CHfN5Ti6 [No. 166]; ML-DFT (r2SCAN); shear modulus: 170 GPa